Estimates, from a fitted model

Each compound, then its ML-estimated lattice constant a [Å]
Fm-3m Cd0.9Mg0.1O 5.24
CeCoAs₂ (P4/nmm, tetragonal) 4.02
P4/mcc Ta4CoP 6.4
HfCuSiSb (P4/nmm, tetragonal) 3.83
Hf₂.₈Ti₁.₂TaRu₅ (Fm3̄m, cubic) 5.87
P6/mmm TmCo4Re2Ge6 5.77
KMn₃Si₂O₉ (P6₃/mmc, hexagonal) 6.8
P63/mmc Sr0.05Ba0.95Ni9P5 7.5
Fd-3m Be0.1Cu0.4Zn0.5Fe0.5In1.5O4 8.2
Ti₀.₆Ni₂Sn₂.₄ (P4₂/mnm, tetragonal) 6.5
HfMn₄Ag₃O₁₂ (Im3̄, cubic) 7.4
Sc₂Be₂MnS₇ (P4̄2₁m, tetragonal) 9.5
R-3c Co0.53In1.47O6Sr3 5.72
Yb₀.₁Ce₀.₉Ti₃ (Pm3̄m, cubic) 6.06
Zn(YS₂)₂ (I4̄, tetragonal) 10.5
Tb₀.₀₆Ho₀.₉₄Ir (Pm3̄m, cubic) 3.85
Bi₃InNiS₇ (P6₃, hexagonal) 6.6
Mn₂.₈₆Ni₀.₁₄Ge (P4̄3m, cubic) 5.68
P6/mmm PtRh6Sb6 7.2
P63/m BaZnCO3I2 6.6
P63/mmc Cs3Cr2F9 6.4
TaFe₀.₆Ni₁.₄Bi (Fm3̄m, cubic) 7.2
R-3m Al2Se2O 6.16
ZrTe₂Sn (Fm3̄m, cubic) 5.05